Formula, Method, Remark, Φ_Bn [eV]
C2/m Ni3Sn4(100) on Fm-3m LiF(100), ML-r2SCAN+rVV10 with HSE06 band edges, this method failed a lab check, 5.04
Fm-3m Co2FeSi(110) on P-3m1 Ba3MgNb2O9(11-20), ML-r2SCAN+rVV10 with HSE06 band edges, this method failed a lab check, 0.43